Provenance: each value below was estimated by a machine-learned model emulating the named method, and none was calculated or measured. Some random noise has been added.

What does ML-predicted HSE06 give for the E_b (energy cost of separating the pair) for neutral pair from neutral constituents of a defect pair of Au substituting for Si and Be substituting for Si in zinc-blende Si0.5Ge0.5 (No. 216, chemically ordered alloy)? about 0.8 eV.
ML-predicted HSE06 | interstitial boron neighboring a substitutional tellurium impurity at the oxygen site in monoclinic hafnium oxide | association energy (neutral defects, energy cost of separating the pair) | about -0.4 eV
In ML-predicted r2SCAN, the segregation energy (energy change on moving the dopant from inside the semiconductor to its most stable interface site) associated with substitutional Ga where Mo3P meets Si(111) (remark: an idealized interface) is -0.7 eV.
The interstitial trapping energy for interstitial C attached to a vacancy decorated with two Ga on adjacent substitutional sites in Si-I (remark: all defects neutral), according to ML-predicted HSE06, is about 5.2 eV.
If ML-predicted r2SCAN is used for the Ce(111)/MoB(110) (α-MoB type) interface with 10.7 atoms of B per square nanometre (remark: not checked against measurements), the resulting relaxed work of separation (cost per unit area of detaching the film, with the impurity on the more favourable face) is 4.13 J/m^2.
If you need the E_bind (positive if bound) for neutral pair from neutral constituents for a defect pair of a carbon-on-oxygen substitution and an arsenic-on-germanium substitution in α-quartz GeO₂ (No. 152), ML-predicted HSE06 gives about 3.5 eV.
With ML-predicted r2SCAN, the relaxed work of separation for Al(111) deposited over Cl at 0.44 monolayer coverage on MgB-terminated MgB2(10-14) (aluminium diboride type) (remark: not checked against measurements) is about 0.2 J/m^2.
Based on ML-predicted r2SCAN, the segregation energy per atom (most stable interface position minus a position inside the semiconductor) for substitutional Ge on the Si site at the interface of Si(110) with an overlayer of Ni2Ge (remark: an idealized interface) is estimated at -0.11 eV.
Based on ML-predicted r2SCAN+rVV10, the relaxed separation energy per unit area for the Nb(110)/MoO2(010) (tugarinovite type) junction incorporating a sheet density of 6.2e14 F atoms per cm² (remark: this method has passed no lab check, and failed one on pairs that react) is estimated at 1.9 J/m^2.
For the segregation energy (negative when the best interface site is more stable than a site inside the semiconductor) for a single Se atom replacing Si at the boundary between Si(110) and a film of VSi2 (CrSi2 type) (remark: an idealized interface), the ML-predicted r2SCAN value is about -1.8 eV.
Next is a single Zn interstitial in the interfacial region of a-HfO2/Si3Ge(001) (remark: an idealized interface; a learned potential made the glass), where ML-predicted r2SCAN puts the solute segregation energy (energy with the dopant at its preferred interface site less that with it in the semiconductor) at -2.1 eV.
In this work, the binding energy of the complex (neutral pair from neutral constituents, positive = bound) for the V_Mo–Ru_i pair in 2H-moly disulfide (No. 194) at the ML-predicted HSE06 level is 4.53 eV.
